AlGaAs2 covered by a-SiO0.8N0.8 by ML-r2SCAN with hybrid band edges (remark: a learned potential made the glass; this method failed a lab check) -> electron barrier height 2.2 eV
MoSe2 monolayer covered by a-TiO2 by ML-r2SCAN with hybrid band edges (remark: a learned potential made the glass; this method failed a lab check) -> electron barrier height 0.0 eV